These calculated values have been blurred a little, so none is exact.

Our approximate r²SCAN+rVV10 with HSE06 band edges estimate of the valence offset (film less substrate) for a film of Ba2ZrO4(001) [I4/mmm] on TaRuSb(110) [F-43m] is about -4.2 eV.
Our approximate r²SCAN+rVV10 with HSE06 band edges estimate of the valence offset (film less substrate) for P21/m V2O5(001) on F-43m BP(111)B is -1.91 eV.
Approximate r²SCAN+rVV10 with HSE06 band edges valence offset (film less substrate) for a film of La2SiO5(100) [P2_1/c] on CsBr(110) [Pm-3m]: about -0.15 eV.
Next is a film of ZnSiO3(110) [C2/c] on KF(100) [Fm-3m], where approximate r²SCAN+rVV10 with HSE06 band edges puts the valence offset (film less substrate) at about 0.40 eV.
Property: valence offset (film less substrate); system: a film of InS(100) [Pnnm] on Sr2Ge(001) [Pnma]; approximate r²SCAN+rVV10 with HSE06 band edges value: about -1.32 eV.
